Crystal	Method	Remark	Hole barrier [eV]
LaH2 contact to β-Ga2O3(100)	ML-r²SCAN with HSE06 band edges	this method failed a lab check	4.19
Fe3Si contact to AlP(001)	ML-r²SCAN with HSE06 band edges	this method failed a lab check	1.62
VPd3 contact to BAs(001)	ML-r²SCAN with HSE06 band edges	this method failed a lab check	0.39
MoAl5 contact to AlGaSb2(001)	ML-r²SCAN with HSE06 band edges	this method failed a lab check	0.43
FeGe contact to Si(111), with interfacial P	ML-r²SCAN with HSE06 band edges	this method failed a lab check	0.80
Zr2Ag contact to SiGe(110)	ML-r²SCAN with HSE06 band edges	this method failed a lab check	0.45
LaZn4 contact to diamond(111)	ML-r²SCAN with HSE06 band edges	this method failed a lab check	1.29
Pt2Ga3 contact to AlN(000-1)	ML-r²SCAN with HSE06 band edges	this method failed a lab check	2.82
LaRh2 contact to InGaP2(001)	ML-r²SCAN with HSE06 band edges	this method failed a lab check	1.08
Ca5Ag3 contact to c-BN(110)	ML-r²SCAN with HSE06 band edges	this method failed a lab check	3.82
WIr contact to ZnS(110)	ML-r²SCAN with HSE06 band edges	this method failed a lab check	2.07
ScSn2 contact to 6H-SiC(0001)	ML-r²SCAN with HSE06 band edges	this method failed a lab check	2.01
MoIr3 on 6H-SiC(000-1)	ML-r²SCAN with HSE06 band edges	this method failed a lab check	1.97
NiSi contact to β-Ga2O3(100)	ML-r²SCAN with HSE06 band edges	this method failed a lab check	3.94
Hf2Ni contact to CdTe(001)	ML-r²SCAN with HSE06 band edges	this method failed a lab check	0.83
TaPt3 contact to diamond(110)	ML-r²SCAN with HSE06 band edges	this method failed a lab check	1.03